Rough figures, taken from calculations and perturbed at random

{"compound": "GaSb", "space_group": "F-43m", "system": "Mn migration by the interstitial mechanism, zinc-blende, charge +1, unpaired electrons: 4", "method": "approximate hybrid DFT (HSE06)", "energy barrier for three-dimensional migration [eV]": 0.11}
{"compound": "GaAs", "system": "C–Cu defect pair (C_As–Cu_Ga)", "method": "approximate hybrid DFT (HSE06)", "pair binding energy (> 0 is attractive) for (C_As-Cu_Ga)²⁻ from C_As⁻ + Cu_Ga⁻ [eV]": -0.4}
{"compound": "monoclinic ZrO₂", "space_group": "#14", "system": "Nb–vacancy defect pair (Nb_Zr–V_O)", "method": "approximate hybrid DFT (HSE06)", "pair binding energy (> 0 is attractive) for Fermi level at the conduction band minimum [eV]": 0.41}
{"compound": "zircon-type HfSiO₄", "system": "interstitial Ge (Geᵢ) diffusion, charge state 0", "method": "approximate DFT (r2SCAN)", "remark": "The lowest form's or the saddle's largest moves, in the smaller cell and then in HSE06, add up to over 0.8 Å, so HSE06's value is less sure", "migration barrier Em in the [0 0 1] direction [eV]": 0.96}
{"compound": "α-Al₂O₃", "space_group": "#167", "system": "C–Mg defect pair (C_O–Mg_Al)", "method": "approximate hybrid DFT (HSE06)", "pair binding energy (> 0 is attractive) for (C_O-Mg_Al)²⁻ from C_O⁻ + Mg_Al⁻ [eV]": -1.29}
{"compound": "HfZrO₄", "space_group": "#7", "system": "Al–Si defect pair (Al_Zr–Si_Hf), alloy with ordered site occupancy", "method": "approximate hybrid DFT (HSE06)", "remark": "some electrons of Al_Zr–Si_Hf(-3) may be the host's own; some electrons of Si_Hf(-2) may be the host's own", "pair binding energy (> 0 is attractive) for Fermi level at the conduction band minimum [eV]": -0.1}
{"compound": "α-quartz SiO₂", "space_group": "#154", "system": "Al–Sn defect pair (Al_Si–Sn_Si)", "method": "approximate hybrid DFT (HSE06)", "remark": "some electrons of Al_Si–Sn_Si(-2) may be the host's own", "pair binding energy (> 0 is attractive) for Fermi level at the conduction band minimum [eV]": -0.98}
{"compound": "InP", "system": "C–P defect pair (C_P–P_In)", "method": "approximate hybrid DFT (HSE06)", "pair binding energy (> 0 is attractive) for Fermi level at the conduction band minimum [eV]": 0.21}
{"compound": "β-Ga₂O₃", "space_group": "#12", "system": "C–Zr defect pair (C_O–Zr_Ga)", "method": "approximate hybrid DFT (HSE06)", "remark": "C_O–Zr_Ga(+5) has rearranged away from the named sites; C_O–Zr_Ga(+5) may not be converged; C_O(+5) may not be converged", "pair binding energy (> 0 is attractive) for Fermi level at the host's own trapped hole's level [eV]": -2.54}
{"compound": "monoclinic HfO2", "space_group": "P21/c", "system": "Ca on Hf's site next to Sc on Hf's site", "method": "approximate hybrid DFT (HSE06)", "pair binding energy (> 0 is attractive) for (Ca_Hf-Sc_Hf)³⁻ from Ca_Hf²⁻ + Sc_Hf⁻ [eV]": -0.4}
{"compound": "GaN", "system": "C–H defect pair (C_N–Hᵢ)", "method": "approximate hybrid DFT (HSE06)", "pair binding energy (> 0 is attractive) for (C_N-Hᵢ)⁰ from C_N⁻ + Hᵢ⁺ [eV]": 1.5}
{"compound": "rutile GeO₂", "space_group": "#136", "system": "N–H defect pair (N_O–Hᵢ)", "method": "approximate hybrid DFT (HSE06)", "remark": "N_O–H_i(+6) can rearrange into a lower defect; N_O–H_i(+6) may not be converged; the host may rearrange around N_O–H_i(+6); N_O(+5) can rearrange into a lower defect; N_O(+5) may not be converged; the host may rearrange around N_O(+5)", "pair binding energy (> 0 is attractive) for Fermi level at the valence band maximum [eV]": -1.02}